Ca4Mo6O32Zr5 is known to have a room-temperature ML-estimated Debye temperature θ_D of 320 K.